* ThPbO4 (P4/nmm): ML-DFT-r2SCAN predicted E_gap 1.55 eV
* Zn₂AgMg₈ (C2/m): ML-DFT-r2SCAN predicted E_gap 0.00 eV
* Ta₃Si (Cmcm): ML-DFT-r2SCAN predicted E_gap 0.00 eV
* P₂Se₅ (diphosphorus pentaselenide) (Fdd2): ML-TASK predicted E_gap 2.40 eV
* Pt₂InSrSe₃ (P4̄3n): ML-r2SCAN+rVV10 predicted E_gap 0.00 eV
* Au₄Ti₅C₄ (R3̄m): ML-DFT-r2SCAN predicted E_gap 0.00 eV
* Cd₂La₂P₂O (Cmcm): ML-DFT-r2SCAN predicted E_gap 0.20 eV
* MgAuSb (P63mc): ML-DFT-r2SCAN predicted E_gap 0.00 eV